Rough figures, taken from calculations and perturbed at random

{"formula": "wurtzite GaN", "case": "complex of manganese in place of one gallium atom and an extra, interstitial fluorine atom", "xc": "approximate HSE06", "remark": "Mn_Ga–F_i can rearrange into a lower defect; F_i can rearrange into a lower defect", "pair binding energy (Mn_Ga(+1) + F_i(-1) → Mn_Ga–F_i(0)) [eV]": 1.11}